Estimates, from a fitted model

# ML-estimated band-gap energy [eV]; ML-estimated thermal conductivity κ [W/(m K)]; ML-estimated mean atomic volume [Å³ per atom]; ML-estimated bulk modulus B [GPa]
RbLaGd3SbS9 = 2.01 0.75 24.5 55
NaBiO1.8S1.2 = 1.88 1.5 18.42 41.9
Cd2InSiN = 0.73 5.8 18.59 69
R3m GeTe0.6Se0.4 = 0.59 0.9 25.5 39.9
InSe0.6S0.4 = 1.48 3.2 26.2 34.3
barium silver titanium selenide Ba5AgTi6Se27 = 1.03 0.69 26.9 29.7
copper platinum oxide Cu2PtO4 = 1.44 6.0 11.21 146
zinc manganese gallium selenide Zn0.49Mn0.51Ga2Se4 = 2.45 1.9 24.4 46.9
SrYb2Te5O14 = 2.99 1.6 15.72 49.5
gadolinium scandium sulfide Gd3.82Sc0.18S6 = 2.36 1.4 22.3 83
Gd0.93Eu0.07H3O3 = 5.64 2.8 9.00 71
Na0.24K0.76AsSe2 = 1.93 0.80 28.9 17.1
erbium rhenium selenide ErReSe4 = 0.60 1.8 23.1 51
AgInSiS4 = 2.89 0.8 22.7 39.6
iron gallium gadolinium oxide Fe2GaGd3O9 = 2.32 3.7 11.65 188
potassium gallium phosphide K3GaP2 = 1.48 1.7 30.2 22.6
rubidium iron chloride Rb2FeCl4 = 3.12 1.0 28.8 20.1
tetragonal ordered Al0.25In0.75As (No. 121) = 0.94 7.1 26.4 63
VEu2O5 = 2.12 3.1 13.05 143
Mg3Ag6As4S12 = 2.34 0.41 21.5 39.0
gold thallium indium sulfide Au0.6Tl0.4In5S8 = 1.91 1.2 23.3 51
Sr2Sb1.9As0.1S3O2 = 2.29 1.1 22.7 36.8
Bi2Te2.9S0.1 = 0.19 1.2 33.4 35.0
orthorhombic barium palladium lithium selenide BaPdLiSe3 (No. 63) = 0.95 1.1 25.2 36.9